ML-r2SCAN+rVV10 gives La₂SbBr₂ in bilayer form (remark: this method failed a lab check) a separation work of 0.21 J/m2.

ML-r2SCAN+rVV10 gives Mg₃Ge₄O₁₀(OH)₂ in bilayer form (remark: this method failed a lab check) a separation work of 0.32 J/m2.

ML-r2SCAN+rVV10 gives CrSe₃ in bilayer form (remark: this method failed a lab check) a separation work of 0.37 J/m2.

ML-r2SCAN+rVV10 gives BL La₂SnI₂ (SG #166) (remark: this method failed a lab check) a separation work of 0.20 J/m2.